Estimated by a model fitted to DFT

## ZrSi(001)/Co2B(110) junction
ML-predicted r²SCAN+rVV10 results
work of separation: 4.1 J/m²

## Pd2Si(0001)/LaGa2(0001) junction
ML-predicted r²SCAN+rVV10 results
work of separation: 2.7 J/m²

## RuSi(100)/LaOF(001) junction
ML-predicted r²SCAN+rVV10 results
work of separation: 1 J/m²

## MoSi2(101)/ErAs(100) junction
ML-predicted r²SCAN+rVV10 results
work of separation: 1.8 J/m²